Machine-learning estimates for possibly hypothetical materials (not calculations)

an ML model of the study of adsorption in HSE06 (starting from r²SCAN's structures) gives a (100)-oriented surface of NiRhGa2 (space group Fm-3m) a ΔE_H* (HSE06) of -0.3 eV.